Compound  Method  Remark  Result
junction between Si1−xGex (x = 0.28125) and InxGa1−xAs (x = 0.125) grown on AlAs0.3125P0.6875(001)  ML-HSE06 + spin-orbit coupling  this method failed a lab check  barrier height for holes going from Si0.71875Ge0.28125 to In0.125Ga0.875As -0.20 eV
amorphous Si-Y-Mg-O (cation ratio Si:Y:Mg = 72:17:11)  an ML model of a learned potential  -  density ρ 2.78 g cm⁻³